These calculated values have been blurred a little, so none is exact

Crystal  System  Method  Complex binding energy for Al_Hf (q = -1) + Sn_Hf (q = -2) -> (Al_Hf–Sn_Hf) (q = -3) (> 0 is attractive) [eV]
monoclinic HfO2  complex formed by Sn substituting for Hf and Al substituting for Hf (Sn_Hf–Al_Hf)  approximate HSE06  0.14